Approximate values: calculated results with some random noise added.

The value we adopt for the approximate r2SCAN ΔE relative to the closest pair (lowest found, q = 0, d = 3.55 Å) of F on the O site paired with Be on the Ga site in β-gallium oxide is about 0.76 eV.
As for Si_i migration in beryllium oxide (P63mc, wurtzite, q = 0) (remark: The test that the top is a first-order saddle didn't settle), the activation barrier for 3D migration (upper bound) with approximate r2SCAN comes out at 1.4 eV.
If approximate r2SCAN is used for diffusion of the Mn_Nb-V_Nb complex in niobium (Im-3m, bcc), the resulting maximum E_saddle among steps that move the dopant is 0.84 eV.
The approximate r2SCAN+rVV10 data give the separation work for yttrium monosilicide (001) [Cmcm] deposited on Ag2BaGeS4(100) [I-42m] (remark: this method failed a lab check: work of separation) as about 0.9 J/m².
As for CoPt on top of silica (remark: a learned potential made the glass), the ideal work of separation with unrelaxed surfaces with approximate r2SCAN comes out at 0.63 J/m².
Next is an amorphous Ti0.50Si0.50 contact on Si (sample 15) with Ga in place of the Si atom at site 7 in the film (adjacent to 7 Ti and 1 Si), where approximate r2SCAN (Ansatz, on VASP's structure) puts the shift in the Schottky barrier for electrons at about -0.02 eV.
We report the approximate PBE0 metastable (5-/4-) thermodynamic transition level above the valence band edge for a zirconium–oxygen divacancy in ordered Hf0.5Zr0.5O2 (Pc, modeled as an ordered alloy) as 5.6 eV.
Checked the approximate r2SCAN+rVV10 with HSE06 band edges ΔEv (bottom layer relative to the top layer) for monolayer PbFI stacked on monolayer In2Se3-oct (remark: this method failed a lab check: barrier for holes) and got about 0.44 eV.
The approximate HSE06 + spin-orbit coupling prediction for the ΔEc (second layer relative to the first layer) of the aluminum antimonide/In0.75Ga0.25As0.75Sb0.25 heterojunction (substrate: GaSb(001)) is about -1.33 eV.
